# Learned estimates of DFT results for materials that may not exist

- YZn3Co4Se10 (C2/m): ML-r²SCAN+rVV10 plasma energy 1.01 eV
- In3ZnZr12 (P4/mmm): ML-r2SCAN meta-GGA plasma energy 3.04 eV
- Ba3GeInPd4 (I-4): ML-r2SCAN meta-GGA plasma energy 2.43 eV
- Au2NiTi (Pmn21): ML-r2SCAN meta-GGA plasma energy 3.27 eV
- FeN6Ni (C2/m): ML-r2SCAN meta-GGA plasma energy 1.35 eV
- Au7HfNb8ScTi7 (P-3m1): ML-r2SCAN meta-GGA plasma energy 2.64 eV
- Sm6Al8In3Co2Si (P-3m1): ML-r2SCAN meta-GGA plasma energy 2.22 eV
- Na3O3Pd3Sr2 (I4/mmm): ML-r2SCAN meta-GGA plasma energy 3.01 eV
- SrRhSn2 (Cmcm): ML-r2SCAN meta-GGA plasma energy 4.15 eV
- GeLa5Sn2 (Pbam): ML-r²SCAN+rVV10, from the Fermi surface mean intraband plasma frequency 1.49 eV
- InRa4SeTe2 (P3221): ML-r2SCAN meta-GGA plasma energy 1.14 eV
- La10N3Si7Sr3 (Pm): ML-r2SCAN meta-GGA plasma energy 1.18 eV
- C2VZr (R-3m): ML-r2SCAN meta-GGA plasma energy 4.46 eV
- FeGa4Rh5 (P4/mmm): ML-r2SCAN meta-GGA plasma energy 3.70 eV
- FeLa2Si3 (Fmmm): ML-r2SCAN meta-GGA plasma energy 1.65 eV
- O4TaU (P2/m): ML-r²SCAN+rVV10 plasma energy 0.97 eV
- Cu9N4Ni18Zn (Fm-3m): ML-r2SCAN meta-GGA plasma energy 2.44 eV
- GaInSnY (Pmmm): ML-r2SCAN meta-GGA plasma energy 6.80 eV
- BaMg10Au2 (Fmmm): ML-r2SCAN meta-GGA plasma energy 4.40 eV
- CrCu15Mo3Ir3 (Cmc21): ML-r2SCAN meta-GGA plasma energy 2.58 eV
- Ba2Ga3Ge4In (P-4m2): ML-r2SCAN meta-GGA plasma energy 5.09 eV
- LiMgIrSn (F-43m): ML-r2SCAN meta-GGA plasma energy 6.77 eV
- Ge6SnSr2 (P-3m1): ML-r2SCAN meta-GGA plasma energy 3.94 eV
- CuGa2LiSr6 (Pmmn): ML-r2SCAN meta-GGA plasma energy 1.69 eV